Surrogate-model predictions

ML-r2SCAN+rVV10 run on P6/mmm SrAg5(0001) on P4/mmm K2PdCl4(001) (remark: this method failed a lab check: work of separation) finished: separation work = 1.06 J/m²